ML estimates for possibly hypothetical materials (not first-principles results):

Compound	Symmetry	Theory	Remark	Result
AuAgCa₂	Pm, #6	ML-r²SCAN	-	bare plasma frequency ω_pl 4.71 eV
bilayer of InS	-	ML-r²SCAN+rVV10	this method failed a lab check	separation energy per unit area 0.244 J/m²